Values estimated by a neural network for possibly hypothetical materials (not calculations):

Q: What does ML-r2SCAN+U give for SrFe4O7 (space group P6_3/m)?
A: The effective mass of electrons is 9.3 m0.